At the ML-r²SCAN level, Mg3Ni4Si4 (Immm) shows a bulk resistivity times mean free path along the axis where the product is largest of 19.7 ×10⁻¹⁶ Ω m².

According to ML-r²SCAN, Mg2Ru2GeSi (P4mm) has a bulk resistivity times mean free path along the axis where the product is largest of 59 ×10⁻¹⁶ Ω m².

At the ML-r²SCAN level, Cu4TeSe3 (No. 31) shows a bulk resistivity times mean free path along the axis where the product is largest of 17.9 ×10⁻¹⁶ Ω m².

According to ML-r²SCAN, hafnium manganese boride (HfMnB3) (No. 63) has a bulk resistivity times mean free path along the axis where the product is largest of 44.0 ×10⁻¹⁶ Ω m².

According to ML-r²SCAN, Ca2Zn17 intermetallic (No. 166) has a bulk resistivity times mean free path along the axis where the product is largest of 16.4 ×10⁻¹⁶ Ω m².

According to ML-r²SCAN, LaNiPt2 intermetallic (No. 123) has a bulk resistivity times mean free path along the axis where the product is largest of 19.2 ×10⁻¹⁶ Ω m².

At the ML-r²SCAN level, CaRu2Zn2 (I4/mmm) shows a bulk resistivity times mean free path along the axis where the product is largest of 52 ×10⁻¹⁶ Ω m².

According to ML-r2SCAN+rVV10, lanthanum telluride (La2Te) (No. 139) has a bulk resistivity times mean free path along the axis where the product is largest of 36.9 ×10⁻¹⁶ Ω m².

According to ML-r²SCAN, scandium rhodium antimonide (ScRh2Sb) (No. 123) has a bulk resistivity times mean free path along the axis where the product is largest of 15.5 ×10⁻¹⁶ Ω m².

At the ML-r²SCAN level, Sr2Au3Bi intermetallic (No. 69) shows a bulk resistivity times mean free path along the axis where the product is largest of 142 ×10⁻¹⁶ Ω m².

At the ML-r2SCAN+rVV10 level, Ce6BTe5 (No. 12) shows a bulk resistivity times mean free path along the axis where the product is largest of 63 ×10⁻¹⁶ Ω m².

At the ML-r²SCAN level, Ti2Pt2GaZr intermetallic (No. 187) shows a bulk resistivity times mean free path along the axis where the product is largest of 27.4 ×10⁻¹⁶ Ω m².